Every entry in this file is a machine-learned estimate of what the listed functional would return, not a calculated or measured result. Some random noise has been added.

Question: For one Mn atom in place of a host Mg atom immediately neighbouring one Cl atom in place of a host O atom in MgO, what is the binding energy (cost of moving the two defects far apart, all species neutral) in estimated HSE06? Answer: about 1.5 eV.
This section concerns a single Bi atom replacing Mo paired with Si on the Se sublattice at nearest-neighbour distance in monolayer MoSe2, whose pairing energy (isolated neutral defects minus neutral pair, positive if bound) in estimated HSE06 is about 1.0 eV.
[estimated HSE06] The neutral-pair binding energy for a complex of P at a site normally held by N and substitutional S on the N site at nearest-neighbour separation in AlN is about 1.00 eV.
In this work, the pairwise binding energy for an extra H atom between lattice sites with the Ag interstitial as its nearest neighbour in quartz-type GeO2 (remark: all defects neutral) at the estimated HSE06 level is 1.2 eV.
The pair binding energy (neutral charge states, negative if unbound) for substitutional Co on the C site paired with an extra Cr atom between lattice sites at nearest-neighbour distance in diamond, according to estimated HSE06, is about 4.0 eV.
The predicted binding energy (drop in energy from two distant neutral defects to one neutral pair) for cuprite Cu2O containing a single Cu vacancy and the Fe-on-Cu substitution as nearest neighbours, using estimated HSE06, is about 1.9 eV.
Next is an extra N atom between lattice sites adjacent to Au on the B sublattice in BAs, where estimated HSE06 puts the pair binding energy (neutral charge states, negative if unbound) at about 0.7 eV.
The predicted association energy (energy released on pairing, with all species neutral) for interstitial Fe paired with Nb substituting for Ga at nearest-neighbour distance in GaN, using estimated HSE06, is about 0.8 eV.
In the case of a single W interstitial directly beside one Sn atom in place of a host Zr atom in monoclinic ZrO2 (remark: all defects neutral), the pairwise binding energy from estimated HSE06 is 0.8 eV.
Going by estimated HSE06, the binding energy (separated minus paired, all defects neutral) for a defect pair in monolayer MoTe2 with an extra Cu atom on the monolayer next to one O atom in place of a host Mo atom should be about 1.84 eV.
In estimated HSE06, the pair binding energy (energy of the isolated neutral defects minus that of the neutral pair) associated with the nearest-neighbour configuration of a single Si atom replacing Ti and interstitial Zn in SrTiO3 is about 0.67 eV.
As for a complex of interstitial O and a single As atom replacing W at nearest-neighbour separation in bulk 2H-WSe2, the binding energy (energy released when two neutral defects form a neutral pair) with estimated HSE06 comes out at 0.39 eV.
